Predictions of a model fitted to DFT for materials that may not exist (not simulated directly)

We ran ML-HSE on a (011) slab of monoclinic Ag2 Cu1 F6 Pd1 in P2₁/c, #14 (from the bulk band edges) and found that its E_vac − E_VBM is 7.3 eV. We ran ML-HSE on a (20-1) slab of monoclinic Ba2 F8 Re1 in C2/m, #12 (from the bulk band edges) and found that its E_vac − E_VBM is 7.1 eV. When a (112) slab of orthorhombic Bi1 Ga1 Mg1 S4 in Pnma, #62 (from the bulk band edges) is calculated with ML-r²SCAN, the E_vac − E_VBM is 6.5 eV. We ran ML-r²SCAN+rVV10 on the (001) surface of SnGe4O9 in C2 (from the bulk band edges) and found that its E_vac − E_VBM is 7.4 eV.